Estimates for ideal, clean interfaces

| compound | method | remark | work of separation [J/m²] |
|---|---|---|---|
| RuAl(110) deposited on BaO-terminated BaZrO3(001) | ML-estimated r²SCAN+rVV10 | this method failed a lab check: a work of adhesion's change between two substrates | 0.98 |
| Cmcm FeAl6(001) on Fd-3m Si(111) | ML-estimated r²SCAN+rVV10 | this method failed a lab check: work of separation | 2.56 |
| Pm-3m LaZn(111) on R-3m RbLuS2(0001) | ML-estimated r²SCAN+rVV10 | this method failed a lab check: work of separation | 0.22 |
| tetragonal BaTiO3(110) covered by LaPt2(110) | ML-estimated r²SCAN+rVV10 | this method failed a lab check: work of separation | 1.64 |
| SnSe2(0001) covered by ZnGeN2(100) | ML-estimated r²SCAN+rVV10 | - | 0.57 |
| La2Si2O7(001) covered by AlInN2(100) [wurtzite (11-20)] | ML-estimated r²SCAN+rVV10 | - | 1.81 |
| Ca5P3O12F(11-20) covered by YbSi2(11-20) | ML-estimated r²SCAN+rVV10 | this method failed a lab check: work of separation | 0.96 |
| BeSe(100) covered by AlTi4N3(0001) | ML-estimated r²SCAN+rVV10 | this method failed a lab check: work of separation | 2.15 |
| SrSnO3(010) covered by RbPrSe2(10-14) | ML-estimated r²SCAN+rVV10 | - | 1.15 |
| YB2(10-11) covered by Fe2B(001) | ML-estimated r²SCAN+rVV10 | - | 3.66 |
| P-3m1 HfS2(0001) on Pmn21 Cu2MgSiS4(010) | ML-estimated r²SCAN+rVV10 | - | 0.31 |
| Ba(110) deposited on ZrN(001) | ML-estimated r²SCAN+rVV10 | this method has passed no lab check, and failed one on pairs that react | 0.98 |
| PdGe(101) covered by TaN(11-20) (P-6m2) | ML-estimated r²SCAN+rVV10 | - | 2.8 |
| Ti(0001) deposited on Li3PO4(110) | ML-estimated r²SCAN+rVV10 | this method failed a lab check: a work of adhesion's change between two substrates | 0.98 |
| Y3Ge5(001) covered by Yb(110) | ML-estimated r²SCAN+rVV10 | - | 2.19 |
| LaMg3(110) covered by WC(10-10) | ML-estimated r²SCAN+rVV10 | - | 3.27 |
| LiGa(100) covered by InBi(001) | ML-estimated r²SCAN+rVV10 | - | 0.9 |
| Co(0001) on Mo-ended Mo3Si(001) (A15 structure) | ML-estimated r²SCAN+rVV10 | this method has passed no lab check, and failed one on pairs that react | 3.86 |
| I-43m Li3NbO4(100) on Cmcm SnSe(010) | ML-estimated r²SCAN+rVV10 | - | 0.44 |
| Tl(0001) on LaGaO3(120) (orthorhombic perovskite structure) | ML-estimated r²SCAN+rVV10 | this method failed a lab check: a work of adhesion's change between two substrates | 0.65 |
| BiCuS2(001) covered by monoclinic BiVO4(110) | ML-estimated r²SCAN+rVV10 | - | 0.45 |
| Ti2N(110) covered by YGe(111) | ML-estimated r²SCAN+rVV10 | - | 2.66 |
| P21/c MoO2(100) on P63/mmc V2GaC(0001) | ML-estimated r²SCAN+rVV10 | - | 3.71 |
| P42/n Zr3Si(100) on Pm-3m LuMg(110) | ML-estimated r²SCAN+rVV10 | - | 2.69 |
| CuInS2(110) covered by PtSn2(110) | ML-estimated r²SCAN+rVV10 | this method failed a lab check: work of separation | 0.73 |
| β-MoTe2(001) covered by Ti2GaC(0001) | ML-estimated r²SCAN+rVV10 | - | 2.35 |
| NiGe(101) covered by Sc5Si3(0001) | ML-estimated r²SCAN+rVV10 | - | 3.23 |
| InGaAs2(001) [zincblende (100)] covered by TaP(001) | ML-estimated r²SCAN+rVV10 | this method failed a lab check: work of separation | 3.08 |
| DyH2(111) covered by PtCoO2(0001) | ML-estimated r²SCAN+rVV10 | - | 5.04 |
| NbRu(101) covered by TiAl(101) | ML-estimated r²SCAN+rVV10 | - | 4.22 |
| MgSiN2(100) covered by TaAs(001) | ML-estimated r²SCAN+rVV10 | this method failed a lab check: work of separation | 2.48 |
| TiO2(110) (P42/mnm) covered by Ba2ZnSb2(110) | ML-estimated r²SCAN+rVV10 | - | 0.78 |